Estimates for ideal, clean interfaces

Formula & Functional & Interface separation energy [J/m2] \\
\hline
Pnma NaMgF3(101) on I4/mmm Na4OI2(001) & ML-r2SCAN+rVV10 & 0.26 \\